Surrogate-model predictions

| Crystal | Symmetry | Case | Theory | Remark | Result |
|---|---|---|---|---|---|
| zinc-blende GaAs | - | Ni at an interstitial site and Ga occupying one As site on neighbouring sites | ML-estimated HSE06 | - | binding energy of the neutral pair 1.06 eV |
| m-ZrO2 | - | interstitial oxygen beside a Lu_Zr substitution | ML-predicted HSE06 | - | pair binding energy at total charge +2 0.7 eV |
| ferroelectric orthorhombic HfO2 | - | Sn on Hf's site next to W on Hf's site | estimated HSE06 | shallow levels aren't counted | ε(+2/+1) referenced to the valence band edge 3.08 eV |
| diamond | - | 1NN complex of the Cu_i defect with one Cr atom in an interstitial position | ML-estimated HSE06 | shallow levels aren't counted | transition level above valence band (+1/0) 3.47 eV |
| 4H-SiC | P63mc | nearest-neighbor pair of a Li interstitial and Pt substituting for C | estimated HSE06 | - | binding energy with the Fermi level at mid-gap 0.85 eV |
| BN | F-43m | Cd occupying one B site immediately neighbouring C occupying one N site | ML-estimated HSE06 | - | binding energy with pair and constituents neutral 1.47 eV |
| rutile SnO2 | - | Fe atom occupying a Sn site paired with Ga in place of one Sn atom | ML-predicted HSE06 | - | stabilization energy of the pair in Fe_Sn(+1) + Ga_Sn(-1) → Fe_Sn–Ga_Sn(0) 0.59 eV |
| bixbyite In2O3 | Ia-3 | interstitial F and an extra C atom between lattice sites on neighbouring sites | ML-predicted HSE06 | - | charge-conserving binding energy for C_i(+2) + F_i(-1) → C_i–F_i(+1) 1.22 eV |